Estimated by a model fitted to DFT

1. vacancy-ordered double perovskite Cs<sub>2</sub>ZrCl<sub>6</sub>(111)/α-ThSiO<sub>4</sub>(100) stack: ML-predicted r²SCAN+rVV10 work of separation 0.58 J m⁻²
2. tetragonal PdHg(101)/orthorhombic V<sub>2</sub>B<sub>3</sub>(010) stack: ML-predicted r²SCAN+rVV10 work of separation 3.14 J m⁻²
3. cubic GaSb(110)/tetragonal AgInSe<sub>2</sub>(101) stack: ML-predicted r²SCAN+rVV10 work of separation 0.66 J m⁻²
4. tetragonal Ba<sub>2</sub>SnO<sub>4</sub>(001)/tetragonal BaWO<sub>4</sub>(001) stack: ML-predicted r²SCAN+rVV10 work of separation 0.58 J m⁻²
5. cubic DyH<sub>2</sub>(110)/orthorhombic MgTi<sub>2</sub>O<sub>5</sub>(001) stack: ML-predicted r²SCAN+rVV10 (remark: this method failed a lab check: work of separation) work of separation 1.77 J m⁻²
6. orthorhombic Co<sub>2</sub>Si(100)/orthorhombic MgTe<sub>2</sub>O<sub>5</sub>(010) stack: ML-predicted r²SCAN+rVV10 (remark: this method failed a lab check: work of separation) work of separation 1.45 J m⁻²
7. hexagonal Ta<sub>4</sub>AlC<sub>3</sub>(0001)/cubic AlAs(111)B stack: ML-predicted r²SCAN+rVV10 (remark: this method failed a lab check: work of separation) work of separation 3.34 J m⁻²
8. cubic SrPd<sub>2</sub>(100)/cubic ZnSe(100) stack: ML-predicted r²SCAN+rVV10 (remark: this method failed a lab check: work of separation) work of separation 1.95 J m⁻²
9. P63/mmc La(0001) on Fm-3m Pb(111): ML-predicted r²SCAN+rVV10 work of separation 1.71 J m⁻²
10. fcc Ag(111)/fergusonite GdNbO<sub>4</sub>(22-1) stack: ML-predicted r²SCAN+rVV10 (remark: this method failed a lab check: work of separation) work of separation 0.8 J m⁻²
11. rhombohedral PdCoO<sub>2</sub>(01-12)/fcc Cu(111) stack: ML-predicted r²SCAN+rVV10 work of separation 2.17 J m⁻²
12. tetragonal FePt(101)/orthorhombic CaZrO<sub>3</sub>(100) stack: ML-predicted r²SCAN+rVV10 (remark: this method failed a lab check: work of separation) work of separation 1.29 J m⁻²
13. tetragonal TaP(001)/hexagonal HfB<sub>2</sub>(11-20) stack: ML-predicted r²SCAN+rVV10 work of separation 5.35 J m⁻²
14. Li(110) bonded to WO<sub>3</sub>(010): ML-predicted r²SCAN+rVV10 (remark: this method failed a lab check: a work of adhesion's change between two substrates) work of separation 2.69 J m⁻²
15. CuAu(101) on Al-ended V2AlC(0001) (211 MAX structure): ML-predicted r²SCAN+rVV10 (remark: this method has passed no lab check, and failed one on pairs that react) work of separation 3.22 J m⁻²
16. rock-salt NdSb(100)/fcc Co(111) stack: ML-predicted r²SCAN+rVV10 work of separation 2.3 J m⁻²
17. hexagonal GaN(10-10)/rhombohedral LaAlO<sub>3</sub>(0001) stack: ML-predicted r²SCAN+rVV10 work of separation 1.7 J m⁻²
18. hexagonal PtSn(10-10)/tetragonal BaTe<sub>2</sub>(112) stack: ML-predicted r²SCAN+rVV10 (remark: this method failed a lab check: work of separation) work of separation 0.91 J m⁻²
19. P4/mmm Ba2Nb5O9(001) on Fd-3m ZnRh2O4(100): ML-predicted r²SCAN+rVV10 (remark: this method failed a lab check: work of separation) work of separation 3.16 J m⁻²
20. hexagonal Cr<sub>2</sub>AlC(0001)/rhombohedral InF<sub>3</sub>(0001) stack: ML-predicted r²SCAN+rVV10 (remark: this method failed a lab check: work of separation) work of separation 2.54 J m⁻²
21. cubic ZrO<sub>2</sub>(111)/cubic CsH(100) stack: ML-predicted r²SCAN+rVV10 work of separation 0.32 J m⁻²
22. L12 NbIr<sub>3</sub>(111)/trigonal MgBr<sub>2</sub>(0001) stack: ML-predicted r²SCAN+rVV10 (remark: this method failed a lab check: work of separation) work of separation 0.44 J m⁻²
23. Au(001) bonded to TiO2-terminated BaTiO<sub>3</sub>(001): ML-predicted r²SCAN+rVV10 (remark: this method failed a lab check: a work of adhesion's change between two substrates) work of separation 0.96 J m⁻²
24. hexagonal Hf<sub>5</sub>Al<sub>3</sub>N(10-10)/cubic Mo<sub>3</sub>Ge(110) stack: ML-predicted r²SCAN+rVV10 work of separation 4.34 J m⁻²
25. I4/mcm Pt3Ge(112) on Fd-3m YPt2(110): ML-predicted r²SCAN+rVV10 work of separation 4.23 J m⁻²
26. monoclinic HfZrO<sub>4</sub>(001) [ferroelectric hafnia (100)]/aragonite-type NdBO<sub>3</sub>(101) stack: ML-predicted r²SCAN+rVV10 work of separation 1.65 J m⁻²
27. C15 HfMo<sub>2</sub>(111)/cubic InSb(100) stack: ML-predicted r²SCAN+rVV10 (remark: this method failed a lab check: work of separation) work of separation 3.15 J m⁻²
28. cubic ZrMo<sub>2</sub>(111)/MAX-phase Ti<sub>2</sub>AlN(0001) stack: ML-predicted r²SCAN+rVV10 work of separation 5.14 J m⁻²
29. orthorhombic Y<sub>3</sub>Ge<sub>5</sub>(001)/hexagonal WSe<sub>2</sub>(0001) stack: ML-predicted r²SCAN+rVV10 (remark: this method failed a lab check: work of separation) work of separation 0.36 J m⁻²
30. fcc Rh(110)/cubic K<sub>2</sub>SiF<sub>6</sub>(110) stack: ML-predicted r²SCAN+rVV10 (remark: this method failed a lab check: work of separation) work of separation 0.45 J m⁻²
31. orthorhombic ZrGe<sub>2</sub>(021)/cubic Ag<sub>3</sub>PO<sub>4</sub>(110) stack: ML-predicted r²SCAN+rVV10 (remark: this method failed a lab check: work of separation) work of separation 1.41 J m⁻²
32. cubic Ir(110)/tetragonal Ta<sub>2</sub>Ni(110) stack: ML-predicted r²SCAN+rVV10 work of separation 6.83 J m⁻²